Estimates, from a fitted model

# ML-estimated band gap [eV]
Ag1 Ba6 S16 Sn6 | 1.78
Sr2Mg0.95Zn0.05B2O6 | 7.11
Zr0.05Ti0.95O2 | 3.19
Tb0.3Gd0.7N | 1.26
In2Te0.75S2.25 | 2.02
ordered CdTe0.25Se0.5S0.25 (I-42m, tetragonal) | 1.59
Al2 Se3 Te1 Zn1 | 3.01
Rb6SeI4 | 3.51
Y2Ti0.4CuIr0.6O6 | 1.03
Ba1 O3 Sr2 | 4.92
Si0.0068Fe0.1632ZrSe2 (P-3m1, trigonal) | 0.47
HoNi0.92Sb0.96As0.04 | 0.15
Ba3 Cu1 S6 Sn1 | 2.05
As1 Au3 S4 | 1.27
La2Ti0.95Ni0.05S5 | 1.22
Tm0.94La0.06N | 1.78
Ta0.5Hf0.5N0.4O1.6 | 2.48
Pnma Sr3CoS4Cl | 1.95
CsGd0.96ZnBi0.04Te3 (Cmcm, orthorhombic) | 2.00
Co1 Fe1 Lu2 O6 (Pnma, orthorhombic) | 1.51
Cl12 Mn5 Rb2 | 5.00
Ca1 Mg2 P2 | 2.15
Cd3 In6 Pb1 S13 | 2.16
N2 Te1 (P6_3/mmc, hexagonal) | 2.21
CsTi2BiO6 | 3.20
Br5 Nd2 | 1.48
Yb3Ce3Nd2ZrS14 | 1.26
Na0.2Tl0.8SmP2S6 | 2.59
B1 I2 Na1 O3 Zn2 | 5.23
Fe1 N2 Si1 | 2.00
Ba0.6CsI3Sn0.4 | 2.74
Sm0.04Y0.96NiSb | 0.17